Estimates, from a fitted model

Columns: ML-estimated formation enthalpy [eV/at.]; ML-estimated shear modulus [GPa]; ML-estimated thermal conductivity [W/(m K)]; ML-estimated Debye temperature [K]
PbLa₂: -0.64, 23.3, 2.8, 168
CuSb: -0.03, 27.4, 37, 241
AlSb2I9: -0.47, 5.4, 0.38, 106
La₄N₂O₃: -2.8, 46.0, 2.2, 314
TiSb₂O₇ (space group C2/m, #12): -2.0, 84, 5.7, 519
CsAuBr4: -0.9, 4.68, 0.39, 97.2
Ag₂TiTe₃: -0.43, 15.1, 0.50, 152
CaSb₅: -0.36, 17.7, 8, 186
AsRhO₄: -1.2, 65, 12, 454
Bi₂Ni: -0.02, 20.3, 18, 158
Ba0.4Sr0.6O1.968: -2.2, 37.4, 1.5, 347
ZrCd7P4I6 (space group P213): -0.59, 15.2, 0.72, 169
Cs3BaH5: -0.40, 8.0, 1.3, 154
NbBr₂: -1.1, 14.1, 2.8, 176
Mn₂C: -0.11, 102, 14, 530
RbPt2Cl5: -1.0, 7.4, 1.2, 139
LaMn2: -0.03, 24.3, 3.4, 215
CaH₄I₂O₂: -1.3, 8.9, 1.3, 187
Nd4SiO8: -3.7, 57, 1.8, 397
Co₂Mn₉: -0.08, 82, 15, 439
RbAgTe: -0.70, 13.7, 1.0, 159
Mo₃Pb (space group Pm3̄n, #223): 0.20, 97, 29, 356
VY: 0.06, 26.7, 15, 251
Cs₂N₃: -0.18, 6.7, 1.2, 138